CuMgMnSn₂ in I4/mmm was studied in ML-r²SCAN, where its C66 equals 25 GPa.

Within ML-r2SCAN+rVV10, NaAlTeS in C2/c is found to have a C66 of 10 GPa.

TaMoPd2 in P4/mmm was studied in ML-r²SCAN, where its C66 equals 141 GPa.

Within ML-r²SCAN, Al₂C₃Sc₂ in C2/m is found to have a C66 of 124 GPa.

Bi₄HfY₂Zr in C2/m was studied in ML-r²SCAN, where its C66 equals 47 GPa.

CSrTa in C2/m was studied in ML-r2SCAN+rVV10, where its C66 equals 37 GPa.

BiLa₂Si₂ in Cmmm was studied in ML-r2SCAN+rVV10, where its C66 equals 31 GPa.

Al₁₁Mg₁₅Sr₁₈Ti₄Zn₄ in Cmmm was studied in ML-r²SCAN, where its C66 equals 26 GPa.

Al₂GaLa₂ in Ama2 was studied in ML-r²SCAN, where its C66 equals 41 GPa.

K3Zn4Sn4 in Immm was studied in ML-r²SCAN, where its C66 equals 17 GPa.

HfTi₃ in Pmmn was studied in ML-r²SCAN, where its C66 equals 50 GPa.

Within ML-r²SCAN, Al₄CuIr₃Y₂ in P4̄m2 is found to have a C66 of 32 GPa.

Within ML-r2SCAN+rVV10, Zn2InBi5 in Cm is found to have a C66 of 11 GPa.

Within ML-r2SCAN+rVV10, CoH₈S₁₂Si₄ in C2/c is found to have a C66 of 9 GPa.

Ga₂Pd₂Y in I4/mmm was studied in ML-r²SCAN, where its C66 equals 36 GPa.

Within ML-r²SCAN, GaSc₃Zn₂ in P4/mmm is found to have a C66 of 80 GPa.

Fe3W5 in Cmmm was studied in ML-r²SCAN, where its C66 equals 123 GPa.

Within ML-r²SCAN, ErO₈RbSe₂ in P1̄ is found to have a C66 of 26 GPa.

BiCa₂O₆Sc in P2₁/c was studied in ML-r²SCAN, where its C66 equals 84 GPa.

Within ML-r²SCAN, Ga₂Ni₃Zr₃ in Pmmm is found to have a C66 of 75 GPa.

Within ML-r²SCAN, Ca₂CrO₆Zn in P2₁/c is found to have a C66 of 68 GPa.

Within ML-r²SCAN, As₄Br₂K₂O₈Pt in P2₁/c is found to have a C66 of 13 GPa.

BiLaO₅Sr in P1̄ was studied in ML-r2SCAN+U, where its C66 equals 46 GPa.

Within ML-r2SCAN+U, Ga2MnMoO6 in C2/c is found to have a C66 of 49 GPa.

Within ML-r2SCAN+rVV10, AsFO in Pnma is found to have a C66 of 12 GPa.

Within ML-r²SCAN, Al₄CoLa₂Pd₃ in P4̄m2 is found to have a C66 of 17 GPa.

Ca₂MgMnSe₄ in P4̄m2 was studied in ML-r²SCAN, where its C66 equals 22 GPa.

Within ML-r²SCAN, C₄Ca₃Te in C2/m is found to have a C66 of 18 GPa.

InPd₂Pr₂ in P4/mbm was studied in ML-r²SCAN, where its C66 equals 35 GPa.

Within ML-r²SCAN, C₁₀Nb₈Si₆Ti₆W₃ in Cm is found to have a C66 of 150 GPa.

Ga₄Ir₃Ni in I4/mmm was studied in ML-r²SCAN, where its C66 equals 71 GPa.

Within ML-r²SCAN, C₃In₃Ti₄V₂ in P4/mmm is found to have a C66 of 111 GPa.